Properties predicted by machine learning for known or invented materials.

Task: estimate the ML-r²SCAN+rVV10 with HSE06 band edges result for monolayer SnSe on Pt(111) (remark: this method failed a lab check).
Answer: electron barrier 0.9 eV

Task: estimate the ML-r²SCAN+rVV10 with HSE06 band edges result for monolayer HfSe2 on TiN(100) (remark: this method failed a lab check).
Answer: electron barrier 0.1 eV